# Approximate values from a learned model for real and hypothetical materials (not first-principles results)

LaGa2 on GaAs(001) / ML-r2SCAN / γ_int 0.1 J/m^2
Cu/AlGaN₂(0001̄) interface / ML-r2SCAN / γ_int 2.2 J/m^2
ZrGa₂/CdTe(001) interface / ML-r2SCAN / γ_int 0.6 J/m^2
CuTe/InP(001) interface / ML-r2SCAN / γ_int 0.4 J/m^2
ZrOs/Ga₂AsP(001) interface / ML-r2SCAN / γ_int 0.6 J/m^2
ScNi/F-terminated diamond(111) interface / ML-r2SCAN / γ_int -5.1 J/m^2
Rh2Sn on ZnO(000-1) / ML-r2SCAN / γ_int 1.3 J/m^2
Ti₃AlC₂/InAs(110) interface / ML-r2SCAN / γ_int -0.8 J/m^2
IrSn/CdSe(0001̄) interface / ML-r2SCAN / γ_int 0.7 J/m^2
ScNi₂Ga/CdS(101̄0) interface / ML-r2SCAN / γ_int -0.9 J/m^2
Rh2Sn on BeTe(001) / ML-r2SCAN / γ_int 0.8 J/m^2
Pd₃P/BP(001) interface / ML-r2SCAN / γ_int 0.9 J/m^2
Mo/CdZnTe₂(001) interface / ML-r2SCAN / γ_int 1.5 J/m^2
PdSn₄/InGaAs₂(110) interface / ML-r2SCAN / γ_int 0.5 J/m^2
V₃Ge/GaN(0001̄) interface / ML-r2SCAN / γ_int 1.0 J/m^2
Ti/Ga₂AsP(001) interface / ML-r2SCAN / γ_int -1.3 J/m^2
NiSi/AlGaN₂(101̄0) interface / ML-r2SCAN / γ_int 1.6 J/m^2
Nb3Pb on BeTe(001) / ML-r2SCAN / γ_int 0.7 J/m^2
MgLa/AlGaN₂(0001̄) interface / ML-r2SCAN / γ_int -0.2 J/m^2
Rh₂P/GaAs(110) interface / ML-r2SCAN / γ_int 1.0 J/m^2
Er₅Ga₃/AlGaN₂(0001̄) interface / ML-r2SCAN / γ_int -0.1 J/m^2
IrSn/Ge(001) interface / ML-r2SCAN / γ_int 0.6 J/m^2
RuO₂/SiGe(110) interface / ML-r2SCAN / γ_int -4.5 J/m^2
Mg₂Er/InAs(001) interface / ML-r2SCAN / γ_int -1.2 J/m^2